* sodalite-type Mg4P6N12S, Al_{Mg} defect: ML-r2SCAN with HSE06 band edges (remark: further charges may be stable) transition level ε(+/0) measured from the VBM 5.50 eV
* CrNb2O6 in C2/c, F_{O} defect: ML-r2SCAN with HSE06 band edges (remark: further charges may be stable) transition level ε(+/0) measured from the VBM 1.63 eV
* Ag2ScAlO4 in P-3m1, v_{O} defect: ML-DD-RSH-CAM (remark: further charges may be stable) transition level ε(+/0) measured from the VBM 2.13 eV
* MgMnNb2GeO8 in Cm, Cr_{Mg} defect: ML-HSE06 (remark: further charges may be stable) transition level ε(+/0) measured from the VBM 2.06 eV
* Hf15TcO32 in P1, Tc_{i} defect: ML-HSE06 (remark: further charges may be stable) transition level ε(+/0) measured from the VBM 2.63 eV
* BaZrS3 in Pnma, Br_{S} defect: ML-HSE06 (remark: further charges may be stable) transition level ε(+/0) measured from the VBM 1.79 eV
* Zn4P6ON12 in I-43m, C_{N} defect: ML-r2SCAN with HSE06 band edges (remark: further charges may be stable) transition level ε(+/0) measured from the VBM 0.42 eV
* Pb2Ti3O8 in C2/m, Nb on Ti's site: ML-HSE06 (remark: further charges may be stable) transition level ε(+/0) measured from the VBM 2.34 eV
* ScNbO4 in P2/c, H_{i} defect: ML-r2SCAN with HSE06 band edges (remark: further charges may be stable) transition level ε(+/0) measured from the VBM 4.29 eV
* BaTi4O9 in Pmmn, Cl_{O} defect: ML-HSE06 (remark: further charges may be stable) transition level ε(+/0) measured from the VBM 3.81 eV
* P4ON6 in Pnnm, Cl on O's site: ML-HSE06 (remark: further charges may be stable) transition level ε(+/0) measured from the VBM 2.78 eV
* Mg4ZrN4 in P-1, substitutional vanadium impurity at the Zr site: ML-HSE06 (remark: further charges may be stable) transition level ε(+/0) measured from the VBM 1.87 eV